Machine-learning estimates, not calculations

When P63/mmc ZrNi3(10-10) on Fd-3m Si(100) is calculated with ML-estimated r²SCAN+rVV10 (remark: this method failed a lab check: work of separation), the ideal work of separation (W<sub>sep</sub>) is 3.44 J m-2.